Compound, Theory, Remark, Result
"Sr0.5Pb0.5TiO3–LaGaO3 heterointerface, pseudomorphic on NdScO3(001)", an ML model of a dielectric-dependent hybrid + spin-orbit coupling, this method failed a lab check, electron barrier from Sr0.5Pb0.5TiO3 into LaGaO3 1.85 eV
β-In0.25Ga1.75O3/β-AlGaO3 on β-Al0.25Ga1.75O3(001), an ML model of a dielectric-dependent hybrid + spin-orbit coupling, this method failed a lab check, electron barrier from β-In0.25Ga1.75O3 into β-AlGaO3 1.11 eV
β-AlIn0.25Ga0.75O3/β-In0.25Ga1.75O3 on β-Al0.5Ga1.5O3(−201), an ML model of a dielectric-dependent hybrid + spin-orbit coupling, this method failed a lab check, electron barrier from β-AlIn0.25Ga0.75O3 into β-In0.25Ga1.75O3 -0.68 eV
"β-Al1.25In0.25Ga0.5O3–β-Al0.75In0.5Ga0.75O3 heterointerface, pseudomorphic on β-Al0.5Ga1.5O3(−201)", an ML model of a dielectric-dependent hybrid + spin-orbit coupling, this method failed a lab check, electron barrier from β-Al1.25In0.25Ga0.5O3 into β-Al0.75In0.5Ga0.75O3 -0.62 eV
La0.5Bi0.5Sc0.5In0.5O3/BiAl0.5Sc0.5O3 on Ba0.5Pb0.5SnO3(001), an ML model of a dielectric-dependent hybrid + spin-orbit coupling, this method failed a lab check, electron barrier from La0.5Bi0.5Sc0.5In0.5O3 into BiAl0.5Sc0.5O3 -0.79 eV
β-Ga2O3/β-AlIn0.25Ga0.75O3 on β-Al1.5In0.5O3(001), an ML model of a dielectric-dependent hybrid + spin-orbit coupling, this method failed a lab check, electron barrier from β-Ga2O3 into β-AlIn0.25Ga0.75O3 0.52 eV
"β-(Al0.75Ga0.25)2O3–β-Al1.25In0.25Ga0.5O3 heterointerface, pseudomorphic on β-Al1.25Ga0.75O3(001)", an ML model of a dielectric-dependent hybrid + spin-orbit coupling, this method failed a lab check, electron barrier from β-Al1.5Ga0.5O3 into β-Al1.25In0.25Ga0.5O3 -0.76 eV
"KTa0.5Nb0.5O3–LaAl0.25Sc0.75O3 heterointerface, pseudomorphic on Y0.5Bi0.5LuO3(001)", an ML model of a dielectric-dependent hybrid + spin-orbit coupling, this method failed a lab check, electron barrier from KTa0.5Nb0.5O3 into LaAl0.25Sc0.75O3 2.90 eV